In place of calculations or measurements, all entries below give a machine-learned model's estimate of what the named method would yield. Some random noise has been added.

Next is P on Ge's site next to Se on Si's site in zinc-blende SiGe (F-43m, an ordered alloy), where ML-estimated HSE06 puts the E_b (positive means attraction) for neutral pair from neutral constituents at 0.79 eV.
If ML-estimated HSE06 is used for In on Be's site next to interstitial H in wurtzite BeO (P63mc), the resulting binding energy (positive if they attract) (between neutral defects) is 0.39 eV.
In ML-estimated HSE06, the binding energy (positive if they attract) (between neutral defects) associated with the carbon-molybdenum pair (C<sub>i</sub>–Mo<sub>i</sub>) in o-HfO<sub>2</sub> (Pca2<sub>1</sub>) is 3.21 eV.
Within ML-estimated r²SCAN, the bulk-to-interface transfer energy (dopant energy at the best interface site minus that in the semiconductor) for Mo3Ga on Si(001) with an extra titanium atom between lattice sites at the interface (remark: an idealized interface) comes to -2.69 eV.
The binding energy Eb (neutral defects, isolated defects minus complex) for Ta_i–N_i in diamond cubic silicon (Fd-3m, No. 227), according to ML-estimated HSE06, is 2.4 eV.
Within ML-estimated r2SCAN+rVV10, the relaxed work of separation (impurity left on the energetically preferred surface) for the Ga(010)/FeB-type TiSi(001) interface with chlorine at an areal density of 11.9 nm^-2 (remark: this method has passed no lab check, and failed one on pairs that react) comes to about 0.4 J m⁻².
For fluorine at an interstitial site placed at the Ni2Si (Co2Si type)-on-Ge(111) interface (remark: an idealized interface), ML-estimated r²SCAN gives the interfacial segregation energy (energy at the preferred interface site, taking the semiconductor interior as zero) as -1.7 eV.
Method: ML-estimated r²SCAN; property: segregation energy (best interface site versus semiconductor bulk, negative values favour pile-up); structure: magnesium on the Ge sublattice at the interface that Ge(001) forms with Cu (fcc) (remark: an idealized interface); value: -2.0 eV.
The short answer is that the ML-estimated r²SCAN relaxed work of separation for the Au(111)/rutile-type RuO2(100) interface after the addition of 12.4 atoms/nm² of boron (remark: not checked against measurements) is 0.6 J m⁻².
The ML-estimated HSE06 prediction for the association energy (energy released on pairing, with all species neutral) of the first-neighbour pair formed by a single hydrogen adatom and zirconium on the Te sublattice in MoTe2 monolayer is about 1.8 eV.
